Learned estimates of DFT results for materials that may not exist (not first-principles results):

CrPtIr (space group I4mm) by ML-DFT (r2SCAN) => −Re(ε)/Im(ε) at a wavelength of 633 nm 0.29
CrPd3Zn16I48 (space group F-43m) by ML-r2SCAN+rVV10 => magnetization M 0.031 μ_B/atom